Estimates, from a fitted model

Table. ML-estimated band gap [electron-volts].
Ba2CaTm3P5 1.0
nickel zinc sulfide (Ni$_{0.97}$Zn$_{0.03}$S) 0.41
GdHO$_2$ 5.7
Cu1.95Zn0.9Hg0.1Ge0.37Si0.64Se4 1.6
Cs$_{0.6}$Na$_{0.4}$Ta$_3$Se$_2$O$_{12}$ 4.0
InGaSe$_4$Hg 1.7
CaVO2I0.7Cl3.3 1.8
AgAs$_2$In$_3$Se$_2$ 0.50
Bi0.46Sb1.54Se2.68S0.32 1.0
Cd$_{0.02}$In$_{0.95}$Te$_{0.05}$As$_{0.98}$ 0.56
TiS$_{1.9}$Se$_{0.1}$ 0.59
SiHg$_2$S$_4$ 2.5
Cs2DyCu3S4 2.2
Ca$_{1.9}$Sr$_{0.1}$CuO$_2$Cl$_2$ 2.1
rubidium thulium silver telluride (RbTm$_2$Ag$_3$Te$_5$) 1.3
SiBiSe$_3$ 0.74